Rough figures, taken from calculations and perturbed at random

Q: What does approximate HSE06 give for Si on the Hf sublattice directly beside the O interstitial in polar orthorhombic HfO2 [Pca21]?
A: The transition level above valence band (+2/+1) is 1.08 eV.